Estimated by a model fitted to DFT

Crystal & System & Method & Pair binding energy (La_Cu⁺² + Mo_Cu⁺¹ -> (La_Cu–Mo_Cu)⁺³, positive if bound) [eV] \\
\hline
cuprite copper(I) oxide & Mo_Cu–La_Cu complex & estimated HSE & -0.72 \\